Estimated by a model fitted to DFT

ML-predicted HSE06 run on fluorite CaF2, nearest-neighbour configuration of the C_F substitutional defect and Zr at a site normally held by Ca (remark: shallow levels aren't counted) finished: CBM-referenced depth of ε(+5/+2) = 6.02 eV
estimated HSE06 run on wurtzite ZnO, As occupying one O site with the B-on-Zn substitution as its nearest neighbour (remark: shallow levels aren't counted) finished: ε(+2/+1) measured down from the conduction band edge = 2.01 eV
ML-estimated HSE06 run on bixbyite Y2O3, Lu occupying one Y site and the S-on-O substitution on neighbouring sites (remark: shallow levels aren't counted) finished: 0/-1 level below the conduction band minimum = 0.28 eV
surrogate HSE06 run on HfO2 (Pca21), nearest-neighbour configuration of the N_O substitutional defect and the Na-on-Hf substitution (remark: shallow levels aren't counted) finished: charge transition level (-3/-4) below the conduction band minimum = 3.25 eV
ML-estimated HSE06 run on wurtzite AlN (P63mc), Al interstitial next to the Ta-on-Al substitution (remark: shallow levels aren't counted) finished: ε(0/-1) measured down from the conduction band edge = 0.63 eV
estimated HSE06 run on α-Al2O3 (R-3c), hafnium on the aluminum site paired with a K_i interstitial (remark: shallow levels aren't counted) finished: 0/-1 thermodynamic level below the CBM = 0.52 eV
estimated HSE06 run on silicon, Pd_Si-Pt_Si complex (remark: shallow levels aren't counted) finished: ε(+2/+1) measured down from the conduction band edge = 1.08 eV
estimated HSE06 run on SiGe, ordered as zinc blende (the real alloy is random), C on Ge's site next to C on Si's site (remark: shallow levels aren't counted) finished: 0/-1 level below the conduction band minimum = 0.2 eV